Estimates for ideal, clean interfaces

compound, functional, remark, interface separation energy [J/m^2]
cubic TiRu (100) on a tetragonal Bi2O2Se (101) substrate, ML-r2SCAN+rVV10, this method failed a lab check: work of separation, 3.24